Estimates from a network trained on simulations for real and hypothetical materials

ML-r2SCAN meta-GGA run on sodium hydroxide [Cmcm] finished: cell volume per atom = 10.4 Å3/atom
ML-r2SCAN meta-GGA run on Mn₄Ga [I4/m] finished: cell volume per atom = 14.3 Å3/atom